Approximate values from a learned model (not simulated directly)

We ran ML-HSE06 + spin-orbit coupling on the Al0.375Ga0.625As0.375Sb0.625/In0.625Al0.25Ga0.125As0.8125P0.1875 heterojunction, coherently strained to (001)-oriented In0.6875Al0.3125As (remark: this method failed a lab check) and found that its barrier height for holes going from Al0.375Ga0.625As0.375Sb0.625 to In0.625Al0.25Ga0.125As0.8125P0.1875 is 0.47 eV. When the HgZnS (Hg fraction 0.5625)/InP heterojunction, coherently strained to (001)-oriented In0.1875Al0.8125P is calculated with ML-HSE06 + spin-orbit coupling (remark: this method failed a lab check), the barrier height for holes going from Hg0.5625Zn0.4375S to InP is -0.63 eV. We ran ML-HSE06 + spin-orbit coupling on Cd0.125Mg0.875Te/Hg0.375Cd0.625Se0.5625Te0.4375 on CdTe(110) (remark: this method failed a lab check) and found that its barrier height for holes going from Cd0.125Mg0.875Te to Hg0.375Cd0.625Se0.5625Te0.4375 is -0.52 eV. When the AlSb/MgSTe (Te fraction 0.5) heterojunction, coherently strained to (001)-oriented InP is calculated with ML-HSE06 + spin-orbit coupling (remark: this method failed a lab check), the barrier height for holes going from AlSb to MgS0.5Te0.5 is 1.57 eV. We ran ML-HSE06 + spin-orbit coupling on GaAs0.25Sb0.75/In0.0625Al0.9375As on GaAs(001) (remark: this method failed a lab check) and found that its barrier height for holes going from GaAs0.25Sb0.75 to In0.0625Al0.9375As is 1.45 eV. When the AlPSb (Sb fraction 0.3125)/GaSb heterojunction, coherently strained to (001)-oriented InAs is calculated with ML-HSE06 + spin-orbit coupling (remark: this method failed a lab check), the barrier height for holes going from AlP0.6875Sb0.3125 to GaSb is -0.63 eV. We ran ML-HSE06 + spin-orbit coupling on the InGaN (In fraction 0.25)/AlGaN (Al fraction 0.1875) heterojunction, coherently strained to (0001)-oriented AlN (remark: this method failed a lab check) and found that its barrier height for holes going from In0.25Ga0.75N to Al0.1875Ga0.8125N is 0.51 eV. We ran ML-HSE06 + spin-orbit coupling on the InGaAs (In fraction 0.8125)/AlAsSb (Sb fraction 0.9375) heterojunction, coherently strained to (001)-oriented GaSb (remark: this method failed a lab check) and found that its barrier height for holes going from In0.8125Ga0.1875As to AlAs0.0625Sb0.9375 is -0.09 eV.